Sc3GeSe6 in Immm / ML-r2SCAN+rVV10 / bulk modulus: 56 GPa